Surrogate-model predictions

[surrogate r2SCAN] SiC, diffusing Co interstitials in the 0 charge state, 4H: kinetic barrier to long-range diffusion = 1.22 eV
[estimated HSE06] zinc-blende CdTe, La interstitial carrying total charge +1: activation energy for migration = 1.12 eV
[surrogate HSE06] Al2O3 in C2/m, interstitial Si diffusion, θ-phase, charge -2: diffusion barrier = 0.95 eV
[ML-estimated HSE06] AlN, interstitially diffusing Mo in charge state 0, wurtzite: migration energy = 2.31 eV
[ML-predicted HSE06] ZnSe, Ge interstitial in charge state 0, zinc-blende: migration barrier = 0.68 eV
[ML-estimated r2SCAN] bulk 2H-WSe2, diffusing Au interstitials with charge +1: energy barrier for diffusion (excluding formation) = 0.73 eV
[ML-HSE06] hexagonal La2O3, O-site C with an adjacent O vacancy in the +2 charge state: hopping barrier for long-range diffusion = 1.08 eV
[ML-r2SCAN] C54 TiSi2, Lu_Ti–V_Ti complex: energy barrier for diffusion (excluding formation) = 4.25 eV
[surrogate r2SCAN] HfO2 in P21/c, Co_i with charge +3, monoclinic: migration barrier = 3.76 eV
[ML-predicted r2SCAN] zinc-blende GaP, mobile interstitial Mn in charge state +2: migration barrier = 0.9 eV
[ML-predicted HSE06] SnO, interstitial In carrying total charge +3, tetragonal: migration barrier = 0.82 eV
[ML-predicted r2SCAN] Co in P63/mmc, vacancy-mediated Cr_Co (V_Co partner), hcp: migration barrier = 0.77 eV
[ML-r2SCAN] fluorite CaF2, interstitial Re atom in charge state +1: activation energy for migration = 2.05 eV
[ML-estimated r2SCAN] cuprite Cu2O, Te_int in the 0 charge state: energy barrier for diffusion (excluding formation) = 0.43 eV
[surrogate r2SCAN] Y2O3 in Ia-3, mobile interstitial N with charge +1, bixbyite: long-range migration barrier = 1.74 eV
[ML-estimated HSE06] wurtzite GaN, -5 state of Li_Ga bound to a nearest-neighbour Ga vacancy: hopping barrier for long-range diffusion = 1.96 eV
[surrogate r2SCAN] wurtzite ZnO, As_Zn with a neighbouring V_Zn with charge +1: migration enthalpy = 2.31 eV
[ML-predicted HSE06] LiTaO3 in R3c, interstitial Al carrying total charge +1, rhombohedral: migration enthalpy = 1.44 eV
[surrogate HSE06] zinc-blende ZnTe, +1 state of interstitial N atoms: diffusion barrier = 0.93 eV
[ML-estimated r2SCAN] zinc-blende InP, interstitial S atoms in the +1 charge state: migration enthalpy = 1.1 eV
[surrogate r2SCAN] HfZrO4, mobile interstitial Cr, q = +3, ordered ferroelectric: kinetic barrier to long-range diffusion = 2.39 eV
[surrogate r2SCAN] InGaAs2 in P-4m2, migration of interstitial Lu, ordered zinc-blende, charge +3: rate-limiting migration barrier = 1.33 eV
[ML-estimated HSE06] BN in F-43m, vacancy-mediated Sr_B (V_B partner) in charge state -4, zinc-blende: hopping barrier for long-range diffusion = 3.59 eV
[estimated HSE06] Si3N4 in P63/m, Te migration by the vacancy mechanism, β-phase, on N's site, paired with a vacancy of N, charge 0: long-range migration barrier = 5.11 eV